(0 0 1) TiLi$_{3}$KO$_{4}$ surface in P$\bar{1}$, from the bulk band edges
functional: ML-DFT (r2SCAN)
E$_{vac}$ − E$_{VBM}$: 5.39 eV

Cs3KCr2O8 in P4/mmm
functional: ML-DFT (r2SCAN)
ε(0): 7.5

H solute in Ru at 550 K
functional: ML-DFT (r2SCAN)
Gibbs free energy of grain boundary segregation: -0.51 eV

ZnCd$_{2}$Te$_{2}$Se in Cmc2$_{1}$, silver substituting for cadmium
functional: ML-r2SCAN+rVV10 with HSE06 band edges
remark: further charges may be stable
E(0/1−) - E$_{VBM}$: 0.27 eV

MgYGe in P6$_{3}$mc
functional: ML-DFT (r2SCAN)
formation energy: -0.67 eV/atom

AuAg$_{7}$Si$_{2}$O$_{8}$ in P1
functional: ML-r2SCAN and PBEsol+U
ε(0): 11.1

stack of two TcTe$_{2}$ monolayers
functional: ML-r2SCAN+rVV10
remark: this method failed a lab check
separation energy per unit area: 0.329 J m-2

monolayer WSi2N4 on PdTe2
functional: ML-r2SCAN+rVV10 with HSE06 band edges
remark: this method failed a lab check
electron Schottky barrier: 1.73 eV

ScTi on amorphous HfO2
functional: ML-DFT (r2SCAN)
remark: a learned potential made the glass
unrelaxed interfacial separation energy per unit area: 4.27 J m-2

Ta$_{0.69}$Al$_{0.16}$Nb$_{0.15}$O$_{2.34}$ glass
functional: ML-r2SCAN+rVV10
remark: a learned potential made the glass
ρ: 6.47 g/cc

hexagonal Mg(10$\bar{1}$0) deposited on monoclinic HfZrO$_{4}$(001) [ferroelectric hafnia (100)]
functional: ML-r2SCAN+rVV10
remark: this method failed a lab check
work of separation per unit area: 1.23 J m-2

amorphous SiO$_{2}$/HfO$_{2}$ with a mixed-oxide dipole layer (50% B, 50% In, 10.9×10¹⁴ cations/cm²)
functional: ML-DFT (r2SCAN)
remark: a learned potential made the glass; this method failed a lab check; the HfO2 is largely crystalline
threshold voltage shift: -0.122 V

Zr$_{6}$CN$_{3}$ in R3
functional: ML-DFT-PBEsol
estimated band gap: 0.00 eV

C$_{7}$H$_{13}$NO$_{2}$S$_{2}$ in P2$_{1}$
functional: ML-DFT (r2SCAN)
κ$_{L}$ (avg., isotopically pure, 300 K, r2SCAN-BTE): 1.21 W m-1 K-1

B-C-N-H glass (27 at.% C, 17 at.% N and 9 at.% H, balance B, density 2.817 g/cm³)
functional: ML-DFT (r2SCAN)
remark: a learned potential made the glass
total dielectric constant (electronic + ionic): 11.0

Sr$_{0.79}$W$_{0.21}$O$_{1.42}$ glass
functional: ML-r2SCAN+rVV10
remark: a learned potential made the glass
E$_{form}$: -2.94 eV/atom